Estimates from a network trained on simulations for materials that may not exist (not first-principles results).

When amorphous In<sub>0.6</sub>Si<sub>0.4</sub>Se<sub>1.7</sub> on top of gallium nitride is calculated with ML-r²SCAN with hybrid band edges (remark: a learned potential made the glass; this method failed a lab check), the electron tunneling barrier is 0.76 eV. When Co<sub>2</sub>In<sub>3</sub>NbTe<sub>18</sub> in C2/m is calculated with ML-r²SCAN+rVV10, the predicted energy gap is 0.00 eV. We ran ML-DD-RSH-CAM on Ag at the Zn position in Be<sub>3</sub>ZnTe<sub>4</sub> in P-43m (remark: further charges may be stable) and found that its acceptor ionization energy (0/-) is 0.33 eV. We ran ML-r²SCAN+U on NiNa<sub>2</sub>O<sub>3</sub> in Fddd and found that its predicted energy gap is 1.32 eV. When Cr at the Mg position in CdMg<sub>3</sub>Se<sub>4</sub> in P-43m is calculated with ML-r²SCAN with HSE06 band edges (remark: further charges may be stable), the (+/0) CTL above the VBM is 1.15 eV. We ran ML-GGA-PBEsol on ScBO<sub>3</sub> (scandium borate) in R-3 and found that its formation energy is -3.06 eV per atom. We ran ML-r²SCAN+rVV10 on Na<sub>2</sub>SiBi in R-3m and found that its modulus of elasticity in shear is 15.2 GPa. We ran ML-r²SCAN on a single manganese impurity atom in Au (gold) in P6<sub>3</sub>/mmc and found that its heat of solution with respect to the pure elemental solute is -0.81 eV.